# ML estimates

ML-r2SCAN with hybrid band edges predicts that the Ga₂AsSb/a-Ge₀.₈Hf₀.₂O₂ interface (remark: a learned potential made the glass; this method failed a lab check) has an electron barrier of 1.5 eV.
ML-r2SCAN with hybrid band edges predicts that amorphous La0.9Ta0.1O1.6 on GaN (remark: a learned potential made the glass; this method failed a lab check) has an electron barrier of 1.8 eV.
ML-r2SCAN with hybrid band edges gives the 4H-SiC/a-Dy₀.₆Ti₀.₄O₁.₇ interface (remark: a learned potential made the glass; this method failed a lab check; 4f levels left out) an electron barrier of -0.1 eV.
ML-r2SCAN with hybrid band edges gives the GaN/a-Y₀.₈Ca₀.₂O₁.₄ interface (remark: a learned potential made the glass; this method failed a lab check) an electron barrier of 1.4 eV.
ML-r2SCAN with hybrid band edges predicts that amorphous Dy2Ge2O7 on 3C-SiC (remark: a learned potential made the glass; this method failed a lab check; 4f levels left out) has an electron barrier of 1.9 eV.
ML-r2SCAN with hybrid band edges predicts that the GaN/a-In₀.₆Y₀.₄O₀.₉₁N₀.₃₉ interface (remark: a learned potential made the glass; this method failed a lab check) has an electron barrier of -1.0 eV.
ML-r2SCAN with hybrid band edges gives the 4H-SiC/a-Ga₀.₅Ti₀.₅O₁.₀₇N₀.₄₆ interface (remark: a learned potential made the glass; this method failed a lab check) an electron barrier of -0.4 eV.
ML-r2SCAN with hybrid band edges gives the 4H-SiC/a-Ge₀.₈Ga₀.₂O₁.₉ interface (remark: a learned potential made the glass; this method failed a lab check) an electron barrier of -0.2 eV.
ML-r2SCAN with hybrid band edges predicts that the GaN/a-Ba₀.₈Zr₀.₂O₁.₂ interface (remark: a learned potential made the glass; this method failed a lab check) has an electron barrier of 1.1 eV.
ML-r2SCAN with hybrid band edges predicts that the Ge/a-Hf₀.₆Sc₀.₄O₁.₃₁P₀.₃₃ interface (remark: a learned potential made the glass; this method failed a lab check) has an electron barrier of 2.1 eV.
ML-r2SCAN with hybrid band edges predicts that the 4H-SiC/a-Hf₀.₉Si₀.₁O₂ interface (remark: a learned potential made the glass; this method failed a lab check) has an electron barrier of 1.1 eV.
ML-r2SCAN with hybrid band edges gives amorphous Sc0.9Ta0.1O1.37N0.15 on 4H-SiC (remark: a learned potential made the glass; this method failed a lab check) an electron barrier of 0.4 eV.
ML-r2SCAN with hybrid band edges gives amorphous La0.7Mg0.3O1.35 on 4H-SiC (remark: a learned potential made the glass; this method failed a lab check) an electron barrier of 0.2 eV.
ML-r2SCAN with hybrid band edges gives the 4H-SiC/a-Ca₀.₇Al₀.₃O₀.₈₄N₀.₂₁ interface (remark: a learned potential made the glass; this method failed a lab check) an electron barrier of -0.3 eV.
ML-r2SCAN with hybrid band edges gives the GaN/a-Ba₀.₈Sc₀.₂O₁.₁ interface (remark: a learned potential made the glass; this method failed a lab check) an electron barrier of 1.0 eV.
ML-r2SCAN with hybrid band edges predicts that amorphous P0.8Hf0.2O2.4 on GaN (remark: a learned potential made the glass; this method failed a lab check) has an electron barrier of 4.5 eV.
ML-r2SCAN with hybrid band edges gives the 1L-MoS₂/a-Hf₀.₈Ta₀.₂O₂.₁ interface (remark: a learned potential made the glass; this method failed a lab check) an electron barrier of 2.0 eV.
ML-r2SCAN with hybrid band edges predicts that amorphous Si0.6Sr0.4O1.6 on monolayer WSe2 (remark: a learned potential made the glass; this method failed a lab check) has an electron barrier of 2.5 eV.
ML-r2SCAN with hybrid band edges gives amorphous Dy0.7Hf0.3O1N0.43 on 4H-SiC (remark: a learned potential made the glass; this method failed a lab check; 4f levels left out) an electron barrier of -0.1 eV.
ML-r2SCAN with hybrid band edges gives the SiGe₃/a-Ga₂Si₂O₇ interface (remark: a learned potential made the glass; this method failed a lab check) an electron barrier of 1.7 eV.
ML-r2SCAN with hybrid band edges gives the 4H-SiC/a-Nd₀.₆Co₀.₄O₁.₅ interface (remark: a learned potential made the glass; this method failed a lab check; 4f levels left out) an electron barrier of -0.1 eV.
ML-r2SCAN with hybrid band edges predicts that amorphous Hf0.9Ba0.1O1.9 on GaAs (remark: a learned potential made the glass; this method failed a lab check) has an electron barrier of 2.1 eV.
ML-r2SCAN with hybrid band edges, after melting in r2SCAN gives amorphous Y0.9Zr0.1O1.55 on 4H-SiC (remark: this method failed a lab check) an electron barrier of 0.0 eV.
ML-r2SCAN with hybrid band edges predicts that the GaN/a-Y₀.₉Sc₀.₁O₁.₅ interface (remark: a learned potential made the glass; this method failed a lab check) has an electron barrier of 1.4 eV.